ML-r²SCAN+rVV10 predicts that Cu(001)/bixbyite-type In₂O₃(110) has a film–substrate separation of 1.8 Å. ML-r2SCAN predicts that Ge5 Sr3 (No. 190) has an imaginary part of the dielectric constant due to interband transitions at 1.25 eV of 11. ML-HSE06 predicts that Bi3 La1 Se6 (No. 63) has a predicted minimum direct energy gap of 1.5 eV. ML-r2SCAN gives Mg19 Ni1 Y1 Zn3 (No. 2) an imaginary part of the dielectric constant due to interband transitions at 5 eV of 1.4. ML-r²SCAN+rVV10 gives I1 S2 Tl5 (No. 140) a ⟨ωph⟩ of 80 1/cm. ML-r2SCAN gives Ca1 Ir1 Pd1 Sr1 (No. 38) a Poisson's ratio σ of 0.31. ML-r2SCAN predicts that Mg3 Sn2 Zn1 (No. 72) has a second-order elastic constant C44 of 17 GPa. ML-PBEsol+U predicts that Ca1 Ir2 O12 Sr7 (No. 155) has a lattice contribution to the static dielectric constant of 10. ML-r2SCAN gives As1 Ca1 Co4 Cu1 Sb4 (No. 47) a volume-normalised absorption cross-section of a small spherical particle in water over 700–1350 nm of 5.6 μm²/μm³. ML-r2SCAN gives O4 Sb3 Ti2 (No. 189) a bulk modulus of elasticity of 76 GPa. ML-r2SCAN gives La2ScPd4Ga3 (P3m1) an imaginary part of the dielectric constant due to interband transitions at 3 eV of 10. ML-r²SCAN+rVV10 predicts that Ag1 Au1 S3 Si1 (No. 36) has a total magnetic moment per atom of 0.00 μB per atom. ML-r2SCAN gives Cr4 La4 O13 (No. 216) a tensile modulus of 213 GPa. ML-r2SCAN predicts that La6 Nb1 W1 (No. 123) has a reflectance at 633 nm of 63 %. ML-r2SCAN gives HfVAlC (P63mc) a molecular-field ordering temperature of 84 K. ML-r2SCAN gives Au1 Ga1 Lu4 O1 (No. 63) a reflectance at 450 nm of 48 %. ML-r2SCAN predicts that Ba1 O6 Ta2 (No. 20) has a highest electromechanical coupling k² in the thickness-shear mode of 0 %. ML-r2SCAN predicts that Cu1 Nb1 S2 (No. 186) has an E(lowest non-FM order) − E(FM) of -7 meV per magnetic atom. ML-r2SCAN predicts that Ca2CoAl4Ge2 (I4/mmm) has an interband ε2 averaged over 800–2500 nm of 15. ML-r2SCAN gives Ag2 Y1 Zn6 (No. 71) a reflectance at 550 nm of 66 %. ML-r2SCAN predicts that Cu5 Er4 P7 (No. 121) has an electrical resistivity times electron MFP of 48 ×10⁻¹⁶ Ω m². ML-r2SCAN gives Ca6 Ga2 Ru1 (No. 189) (remark: probably metallic, and in good metals electrons carry most of the heat) a minimum lattice thermal conductivity of 0.55 W m⁻¹ K⁻¹. ML-r2SCAN gives Ba2 Mg6 Rh1 Zn1 (No. 225) an interband ε2 averaged over 800–2500 nm of 15. ML-r²SCAN+U predicts that Ag3 F12 K2 Na1 (No. 148) has an effective mass of electrons in the (001) plane of 16 m0. ML-r²SCAN with HSE06 band edges predicts that H_{Br} in Br3 Cd1 H4 N1 (No. 62) (remark: further charges may be stable) has a (0/−) defect level below the bottom of the conduction band of 1.2 eV. ML-r²SCAN+rVV10 gives Br3 F1 Pu2 (No. 12) a density of states at the Fermi level with spin-orbit coupling of 0.8 per eV per atom. ML-r2SCAN predicts that Ca3Ga3N5 (P21) has an Eb (electron polaron) of 60 meV. ML-r2SCAN predicts that Cd1 O4 Rh1 Sc1 (No. 36) (calculated at 300 K) has a percentage contribution of four-phonon processes to the scattering of heat-carrying phonons of 7. ML-r2SCAN predicts that Al5 Ba1 Sc4 (No. 123) has an imaginary part of the dielectric constant due to interband transitions at 0.75 eV of 28. ML-r2SCAN predicts that Fe1 Sn4 Sr1 (No. 216) has an imaginary part of the dielectric constant due to interband transitions at 3 eV of 14. ML-r2SCAN predicts that the (102) surface of Sr2RuO4 (I4/mmm) has an azimuthally averaged tensile surface stress of 0.4 N/m. ML-r2SCAN predicts that Ir1 Y2 Zn1 (No. 123) has a second-order elastic constant C13 of 70 GPa.